Estimates only: a machine-learned model predicted what each named method would give, and no value below is a calculation or measurement. Some random noise has been added.

Applied to the Mo_i defect at an interface site in the Os/SiGe(001) stack (remark: an idealized interface), estimated r2SCAN gives the interface segregation energy as -2.4 eV.
For an interstitial Pd atom in the interfacial region of WSi2/SiGe(110) (remark: an idealized interface), the segregation energy (dopant energy at the best interface site minus that inside the semiconductor) at the estimated r2SCAN level of theory is -1.5 eV.
For Zn substituting for Si at the boundary between SiGe(001) and a film of Cr3Ge (remark: an idealized interface), the segregation energy (dopant energy at the best interface site minus that inside the semiconductor) expected from estimated r2SCAN is about -1.12 eV.
The estimated r2SCAN functional places the bulk-to-interface segregation energy for an extra Zr atom between lattice sites at the boundary between Si(001) and a film of amorphous HfSiO4 (remark: an idealized interface; a learned potential made the glass) at about 0.36 eV.
Our estimated r2SCAN estimate of the dopant segregation energy for the Lu/Si(001) heterointerface hosting a single Ni interstitial (remark: an idealized interface) is -2.06 eV.
Property: interface segregation energy (referenced to the dopant inside the semiconductor, negative if the best interface site attracts it); system: an extra Zn atom between lattice sites at the junction of NbH2 and Si(110) (remark: an idealized interface); estimated r2SCAN value: about -1.95 eV.
This section concerns TiN (rock salt) on Ge(001) with the S_i defect at the interface (remark: an idealized interface), whose segregation energy (energy change on moving the dopant from inside the semiconductor to its most stable interface site) in estimated r2SCAN is -4.58 eV.
The estimated r2SCAN number for the best-site segregation energy (interface minus semiconductor interior) of a single Se atom replacing Ge in the interfacial region of ZrNi2Ga/Ge(110) (remark: an idealized interface) is about -3.14 eV.
With the estimated r2SCAN functional, the minimum segregation energy (interface minus semiconductor interior, at the most favourable site) for a single Te atom replacing Si at the interface between amorphous HfO1.22N0.52 and SiGe(001) (remark: an idealized interface; a learned potential made the glass) works out to -1.1 eV.
Result for a single B atom replacing Si at the buried interface of LaC2-covered Si(001) (remark: an idealized interface), estimated r2SCAN level, dopant segregation energy (positive if the dopant prefers the semiconductor interior to every interface site): -1.2 eV.
For the Cr (bcc)/Si(001) heterointerface hosting a single Cr interstitial (remark: an idealized interface), estimated r2SCAN gives the segregation energy (best interface site versus semiconductor bulk, negative values favour pile-up) as -2.0 eV.
The entry for the amorphous Ga0.9Al0.1O1.5/Si(001) interface with the N-on-Si substitution (remark: an idealized interface; a learned potential made the glass) records the estimated r2SCAN interface segregation energy as -1.60 eV.
Estimated r2SCAN puts the segregation energy (negative when the best interface site is more stable than a site inside the semiconductor) for Pt2Si on Si(111) with the Cr_i defect at the interface (remark: an idealized interface) at about -1.87 eV.
